Wherever a method is named below, the value is a machine-learned estimate of what it would give, not a calculation or measurement. Some random noise has been added.

Our surrogate DFT-HSE06 estimate of the binding energy (neutral defects, > 0 is attractive) for a zinc dopant on a beryllium site paired with a missing beryllium atom in wurtzite beryllium monoxide (P6_3mc) is 1.5 eV.
In surrogate DFT-r2SCAN, the segregation energy (energy change on moving the dopant from inside the semiconductor to its most stable interface site) associated with an interface between alpha-FeSi₂ (tetragonal) and Ge(001) containing a single Ru interstitial (remark: an idealized interface) is -3.10 eV.
With the surrogate DFT-HSE06 functional, the Eb for neutral defects (positive if bound) for a Cl_i-V_B pair in h-boron nitride works out to 4.59 eV.
Question: For the complex formed when the Ti_i defect joins a vacancy whose nearest neighbours include four Al in α-Ge, what is the incremental binding energy (separate cluster and interstitial minus the combined complex, all neutral) in surrogate DFT-HSE06? Answer: 2.0 eV.
With the surrogate DFT-r2SCAN functional, the interfacial dopant segregation energy for interstitial Sc at the interface between Sb and Ge(001) (remark: an idealized interface) works out to -2.13 eV.
Note on a single F interstitial held at a vacancy decorated with four Al on adjacent substitutional sites in diamond-cubic Ge (Fd-3m): interstitial trapping energy (energy before capture minus energy after, neutral charge states throughout) with surrogate DFT-HSE06 is 3.0 eV.
Estimated pairing energy (energy released on pairing) for neutral defects for a pair made of iron at a substitutional site and chromium in an interstitial position (Fe_Ge–Crᵢ) in diamond-cubic Ge (surrogate DFT-HSE06): about 2.5 eV.
The work of separation obtained with surrogate r2SCAN+rVV10 for the In(101)/Hf-terminated orthorhombic perovskite-structured SrHfO₃(101) stack with 1.1e15 Cl atoms per square centimetre between the layers (remark: this method failed a lab check: a work of adhesion's change between two substrates) is about 0.9 J/m^2.
The entry for the Hf_i defect held at a cluster of one B substituted next to a vacancy in α-Ge records the surrogate DFT-HSE06 interstitial detachment energy (cost of moving the added interstitial far from the cluster, all species neutral) as 4.36 eV.
[surrogate r2SCAN+rVV10] The relaxed work of separation (impurity left on the energetically preferred surface) for the CuAu(101)/anti-CdI2-structured Ta₂C(01-11) junction incorporating C at an areal density of 3.8 nm^-2 (remark: this method has passed no lab check, and failed one on pairs that react) is 2.9 J/m^2.
The relaxed film-substrate work of separation for Re(0001) on TaN-terminated TaN(11-21) (ε-TaN type) with C at 0.50 monolayer coverage between them (remark: this method has passed no lab check, and failed one on pairs that react), according to surrogate r2SCAN+rVV10, is 3.4 J/m^2.
Next is the O_Se–Clᵢ complex in zinc selenide, where surrogate DFT-HSE06 puts the binding energy Eb (isolated defects minus complex) for neutral defects at 2.1 eV.
The surrogate DFT-HSE06 prediction for the E_b (neutral pair from neutral constituents, > 0 is attractive) of a H–Se defect pair (Hᵢ–Se_O) in monoclinic HZO (HfZrO₄) (#7, alloy in an ordered configuration) is 0.0 eV.
We consider the dopant-decorated vacancy GeV in diamond cubic Si after capturing an extra O atom between lattice sites (remark: all defects neutral), for which the surrogate DFT-HSE06 incremental interstitial binding energy is 2.4 eV.
[surrogate DFT-HSE06] The binding energy (energy cost of separating the pair) for neutral pair from neutral constituents for the (Sc_Si + Hfᵢ) complex in zinc-blende SiGe (ordered alloy phase) is 1.77 eV.
With surrogate DFT-r2SCAN, the best-site segregation energy (interface minus semiconductor interior) for the Hf₂Cu/Ge(001) interface with an interstitial Cu atom (remark: an idealized interface) is -2.3 eV.
Question: For the Ag(001)/paratellurite-structured TeO₂(101) interface after the addition of 0.60 ML of S (remark: not checked against measurements), what is the work of separation after relaxation in surrogate DFT-r2SCAN? Answer: 0.0 J/m^2.
